ML estimates for known or invented materials (not first-principles results).

ML-r2SCAN meta-GGA predicts that B2AlTaO7 (Imma) has a width of the widest forbidden frequency range between phonon bands of 152 1/cm. ML-r2SCAN meta-GGA predicts that ScHgNS (Cmm2) has a width of the widest forbidden frequency range between phonon bands of 35 1/cm. ML-r2SCAN meta-GGA gives RhAs2 (Pa-3) a width of the widest forbidden frequency range between phonon bands of 3 1/cm. ML-r2SCAN+rVV10 predicts that Ag2InGaTe2S2 (Pc) has a width of the widest forbidden frequency range between phonon bands of 47 1/cm. ML-r2SCAN meta-GGA gives Sc₆GeAs₃P₂ (#12) a width of the widest forbidden frequency range between phonon bands of 6 1/cm. ML-r2SCAN+U gives ZnMn₂F₆ (#162) a width of the widest forbidden frequency range between phonon bands of 0 1/cm. ML-r2SCAN meta-GGA predicts that Al₂PbO₄ (#40) has a width of the widest forbidden frequency range between phonon bands of 64 1/cm. ML-r2SCAN meta-GGA predicts that CaBeB4O8 (P21) has a width of the widest forbidden frequency range between phonon bands of 0 1/cm. ML-r2SCAN+rVV10 predicts that AgBiP₂Se₆ (#148) has a width of the widest forbidden frequency range between phonon bands of 134 1/cm. ML-r2SCAN meta-GGA predicts that CaLa₁₆Ga₄Au₇ (#99) has a width of the widest forbidden frequency range between phonon bands of 4 1/cm. ML-r2SCAN+U predicts that MnGe₂O₄ (#227) has a width of the widest forbidden frequency range between phonon bands of 10 1/cm. ML-r2SCAN meta-GGA predicts that Gd₃CoAlTe₇ (#173) has a width of the widest forbidden frequency range between phonon bands of 100 1/cm. ML-r2SCAN meta-GGA predicts that BeZnS₂ (#156) has a width of the widest forbidden frequency range between phonon bands of 77 1/cm. ML-r2SCAN+U predicts that CoTaO₄ (#63) has a width of the widest forbidden frequency range between phonon bands of 60 1/cm. ML-r2SCAN meta-GGA predicts that KCu₃Te₂ (#12) has a width of the widest forbidden frequency range between phonon bands of 5 1/cm. ML-r2SCAN meta-GGA gives Mg₃Al₄In₂Ni₈Ir₅ (#166) a width of the widest forbidden frequency range between phonon bands of 24 1/cm. ML-r2SCAN+U predicts that Ba2In2O5 (Ima2) has a width of the widest forbidden frequency range between phonon bands of 17 1/cm. ML-r2SCAN meta-GGA predicts that CaAl4O7 (Pmn21) has a width of the widest forbidden frequency range between phonon bands of 51 1/cm. ML-r2SCAN meta-GGA predicts that CaMgSbF (#129) has a width of the widest forbidden frequency range between phonon bands of 0 1/cm. ML-r2SCAN+U predicts that YMoO₃ (#62) has a width of the widest forbidden frequency range between phonon bands of 34 1/cm. ML-r2SCAN+rVV10 predicts that MnWSe₂S₂ (#187) has a width of the widest forbidden frequency range between phonon bands of 26 1/cm. ML-r2SCAN meta-GGA predicts that Na8HfSi6Se9O9 (C2) has a width of the widest forbidden frequency range between phonon bands of 197 1/cm. ML-r2SCAN+rVV10 gives TbErS₂I₂ (#122) a width of the widest forbidden frequency range between phonon bands of 43 1/cm. ML-r2SCAN meta-GGA predicts that NdAuTe (P4/nmm) has a width of the widest forbidden frequency range between phonon bands of 1 1/cm. ML-r2SCAN+U gives NiRhMoO6 (P42nm) a width of the widest forbidden frequency range between phonon bands of 44 1/cm. ML-r2SCAN+rVV10 predicts that RhF₃ (rhodium trifluoride) (#12) has a width of the widest forbidden frequency range between phonon bands of 44 1/cm. ML-r2SCAN+U+rVV10 gives NH₄FeBr₃ (#1) a width of the widest forbidden frequency range between phonon bands of 1653 1/cm. ML-r2SCAN+U predicts that HfZr₃ScFe₃F₂₈ (#70) has a width of the widest forbidden frequency range between phonon bands of 35 1/cm. ML-r2SCAN meta-GGA predicts that SrSi₆N₈ (#44) has a width of the widest forbidden frequency range between phonon bands of 54 1/cm. ML-r2SCAN meta-GGA gives Ca₃Si₂GeN₆ (#2) a width of the widest forbidden frequency range between phonon bands of 43 1/cm. ML-r2SCAN+rVV10 gives ordered Ca₀.₅Sr₀.₅S (#11) a width of the widest forbidden frequency range between phonon bands of 0 1/cm. ML-r2SCAN meta-GGA predicts that YBiSb₂O₈ (#60) has a width of the widest forbidden frequency range between phonon bands of 7 1/cm.